Every entry in this file is a machine-learned estimate of what the listed functional would return, not a calculated or measured result. Some random noise has been added.

Result for interstitial H as a nearest neighbour of the Zn-on-Al substitution in AlAs (F-43m), ML-HSE06 level, association energy (energy released on pairing, with all species neutral): about 2.5 eV.
Checked the ML-HSE06 defect-pair binding energy (all species neutral, positive for attraction) for a complex of interstitial Co and a single Ti atom replacing In at nearest-neighbour separation in bixbyite In2O3 and got 0.5 eV.
If you need the relaxed separation work (lower of the values for leaving the impurity on the film or on the substrate) for the TiN(001)/Zr-ended ZrB2(0001) (aluminium diboride structure) stack with an amount of S equivalent to 2/3 ML between the layers (remark: not checked against measurements), ML-r2SCAN gives 0.5 J/m2.
Next is the nearest-neighbour configuration of the Mn interstitial and Pd at an interstitial site in Ge (remark: all defects neutral), where ML-HSE06 puts the defect-defect binding energy at about 1.21 eV.
Question: For a film of Cr(110) on β-silicon nitride-type Si3N4(10-10) with 5.4 atoms of B per square nanometre at the interface (remark: this method failed its lab check), what is the relaxed separation work (lower of the values for leaving the impurity on the film or on the substrate) in ML-r2SCAN+rVV10? Answer: 2.73 J/m².
Method: ML-HSE06; property: trap binding energy (last interstitial only, all species neutral, positive if trapped); structure: the Pd_i defect trapped by the vacancy-centred InV cluster in Ge (Fd-3m); value: 2.3 eV.
In the case of one Nb atom in an interstitial position attached to a vacancy with one Ge on neighbouring lattice sites in Si (Fd-3m), the incremental binding energy (separate cluster and interstitial minus the combined complex, all neutral) from ML-HSE06 is 2.87 eV.
The interface segregation energy for an interface between Er3Si5 and Ge(110) containing Be on a host lattice site (remark: an idealized interface), according to ML-r2SCAN, is -0.5 eV.
In the ML-HSE06 description of the W_i defect held at a single Sn2V defect in germanium, the interstitial binding energy (relative to the existing neutral cluster and a distant neutral interstitial, positive if bound) is 2.34 eV.
Within the ML-r2SCAN approximation, the dopant segregation energy for F at an interstitial site at the interface of amorphous Sc2O3 on Si3Ge(001) (remark: an idealized interface; a learned potential made the glass) takes the value -2.3 eV.
We report the ML-r2SCAN segregation energy for the Ga_Si substitutional defect located at the Si(001)/amorphous La0.8Si0.2O1.6 boundary (remark: an idealized interface; a learned potential made the glass) as -0.7 eV.
When a single Ta interstitial attached to a vacancy decorated with four Zn on adjacent substitutional sites in silicon is treated with ML-HSE06, the neutral-interstitial binding energy is 1.7 eV.
For S at a site normally held by Si at the Zr (hcp)/Si(111) interface (remark: an idealized interface), ML-r2SCAN gives the segregation energy (best interface site versus semiconductor bulk, negative values favour pile-up) as about -3.13 eV.
With exchange and correlation described by ML-HSE06, the neutral complex binding energy for Ga substituting for Si and a single Li interstitial on neighbouring sites in SiGe is 1.6 eV.
Turning to the first-neighbour pair formed by Sn at a site normally held by Cu and a single Ni atom replacing Cu in cuprite Cu2O, the ML-HSE06 binding energy (neutral pair relative to its separate neutral parts, positive if bound) amounts to 1.3 eV.
